# Surrogate-model predictions for possibly hypothetical materials (not first-principles results)

Q: What does ML-r2SCAN+rVV10 give for BaAg2AsBi4 in I222?
A: The free-carrier plasma frequency is 3.35 eV.

Task: estimate the ML-r2SCAN meta-GGA result for a tetragonal Dy2Ge2O7(112) slab.
Answer: surface energy σ 1.35 J/m^2

Task: estimate the ML-r2SCAN meta-GGA result for a ZrMnFe4(114) slab in Cmcm.
Answer: electron work function 4.05 eV

Task: estimate the ML-HSE06 hybrid DFT result for HfGe2Se3O12 in I422.
Answer: ΔH_f -1.46 eV/atom

Task: estimate the ML model of the study of a defect (r2SCAN, against HSE06's band edges) result for I substituting for O in Ca4Sb6O19 in I23 (remark: further charges may be stable).
Answer: mid-gap defect formation energy in the most favourable chemical-potential limit 0.87 eV

Q: What does ML-r2SCAN meta-GGA give for an Y3MgC4(010) slab in Immm?
A: The electron work function is 2.87 eV.

Q: What does ML-r2SCAN meta-GGA give for a film of Mg3La on ZnTe (001)?
A: The specific interfacial energy is -1.06 J/m^2.

Task: estimate the ML-HSE06 hybrid DFT result for As substituting for Ge in ScGeO2F2 in P-3 (remark: further charges may be stable).
Answer: transition level ε(0/1+) measured from the VBM 3.24 eV

Q: What does ML-r2SCAN with HSE06 band edges give for a film of HfSi2 on 3C-SiC (100) (remark: this method failed a lab check)?
A: The φ_Bn is 0.42 eV.

Task: estimate the ML-r2SCAN+rVV10 with HSE06 band edges result for Y3Al5O12 (100) contacted by Rh (110) (remark: this method failed a lab check).
Answer: φ_Bn 2.54 eV

Q: What does an ML model of a dielectric-dependent hybrid + SOC give for NaTa0.25Sb0.75O3/Sr0.5Pb0.5HfO3 on SrZr0.25Ti0.75O3(001) (remark: this method failed a lab check)?
A: The valence band offset (NaTa0.25Sb0.75O3 relative to Sr0.5Pb0.5HfO3) is -1.51 eV.

Q: What does ML-r2SCAN meta-GGA give for a neutral Ti monovacancy in Ti2TaTl in Cmcm (μ_Ti at the Ti-rich limit)?
A: The energy of formation is 1.95 eV.

Q: What does ML-r2SCAN+rVV10 give for a RhTlPb(310) slab in P4/mbm?
A: The surface energy σ is 0.79 J/m^2.

Q: What does ML-r2SCAN+rVV10 give for La5Te5S in P-3m1?
A: The estimated band gap is 0.00 eV.

Q: What does ML-HSE06 + SOC give for AlPSb (Sb fraction 0.0625)/In0.375Al0.25Ga0.375As0.125P0.875 grown on GaAs(110) (remark: this method failed a lab check)?
A: The conduction band offset (In0.375Al0.25Ga0.375As0.125P0.875 relative to AlP0.9375Sb0.0625) is 0.47 eV.

Task: estimate the ML-r2SCAN+rVV10 result for the HfSe2 (0001)/Au (110) interface (remark: this method failed a lab check).
Answer: interface separation energy 0.80 J/m^2